All results below come from a machine-learned surrogate that estimates what the named method would give; none is a calculation or measurement. Some random noise has been added.

With exchange and correlation described by ML-r2SCAN, the segregation energy (energy change on moving the dopant from inside the semiconductor to its most stable interface site) for one C atom in place of a host Si atom at the junction of PtTe2 and Si(110) (remark: an idealized interface) is about 0.1 eV.
Turning to Re on SiGe(001) with an interstitial Cu atom at the interface (remark: an idealized interface), the ML-r2SCAN segregation energy (dopant energy at the best interface site minus that inside the semiconductor) amounts to -1.7 eV.
Using ML-r2SCAN, we find that the dopant segregation energy for the Ti interstitial at the Si(110) face beneath a layer of PtAl2 (remark: an idealized interface) is -2.4 eV.
Estimated segregation energy (final minus initial energy as the dopant leaves the semiconductor interior for the best interface site) for the O_i defect at the boundary between Si(110) and a film of PdSi (remark: an idealized interface) (ML-r2SCAN): about 0.0 eV.
Question: For LaCu2 (relaxed from COD 1524225) on Si(001) with one Sb atom in place of a host Si atom at the interface (remark: an idealized interface), what is the segregation energy (dopant energy at the best interface site minus that inside the semiconductor) in ML-r2SCAN? Answer: -1.37 eV.
Density functional theory with ML-r2SCAN puts the best-site segregation energy for C substituting for Si where Sn meets Si(110) (remark: an idealized interface) at -0.66 eV.
The ML-r2SCAN functional places the segregation energy (final minus initial energy as the dopant leaves the semiconductor interior for the best interface site) for an interstitial Fe atom at the Zn/SiGe(110) interface (remark: an idealized interface) at about -1.64 eV.
For a single Sn atom replacing Si at the interface of Si(001) with an overlayer of Li (remark: an idealized interface), we find the ML-r2SCAN energy of segregation (dopant at the optimal interface site minus dopant in the semiconductor) to be -1.52 eV.
Going by ML-r2SCAN, the segregation energy (negative when the best interface site is more stable than a site inside the semiconductor) for the H interstitial at the boundary between Si(001) and a film of amorphous Lu0.8Ti0.2O1.6 (remark: an idealized interface; a learned potential made the glass) should be about -1.0 eV.
Question: For an extra Sc atom between lattice sites where Mo3Ge (A15) meets Si(001) (remark: an idealized interface), what is the segregation energy (minimum dopant energy over interface sites minus its energy within the semiconductor) in ML-r2SCAN? Answer: -2.59 eV.
The entry for interstitial Fe at the plane of contact between TaRu and Si(111) (remark: an idealized interface) records the ML-r2SCAN segregation energy as -2.0 eV.
For one S atom in place of a host Si atom at the boundary between Si(110) and a film of Hf2Cu (remark: an idealized interface), the dopant segregation energy (best interface site relative to the semiconductor interior, negative if the interface is preferred) expected from ML-r2SCAN is -3.3 eV.
In the ML-r2SCAN description of In at a site normally held by Si sitting between the Ca film and the Si(110) surface (remark: an idealized interface), the best-site segregation energy (interface minus semiconductor interior) is about -1.4 eV.
Next is substitutional B where Ti meets SiGe(110) (remark: an idealized interface), where ML-r2SCAN puts the segregation energy per dopant atom at -0.9 eV.
Our ML-r2SCAN estimate of the interfacial segregation energy (energy at the preferred interface site, taking the semiconductor interior as zero) for the Hf interstitial in the interfacial region of Mo3Ge/Ge(111) (remark: an idealized interface) is -1.83 eV.
Within ML-r2SCAN, the interface segregation energy (referenced to the dopant inside the semiconductor, negative if the best interface site attracts it) for one B atom in an interstitial position in the interfacial region of Ga/Si(001) (remark: an idealized interface) comes to -3.7 eV.
The segregation energy per dopant atom that ML-r2SCAN assigns to substitutional B at an interface site in the amorphous Ti0.8B0.2O1.63N0.18/SiGe(001) stack (remark: an idealized interface; a learned potential made the glass) is -0.13 eV.
If you need the segregation energy (best interface site versus semiconductor bulk, negative values favour pile-up) for Mo (bcc) on SiGe(110) with the Nb interstitial at the interface (remark: an idealized interface), ML-r2SCAN gives -3.33 eV.
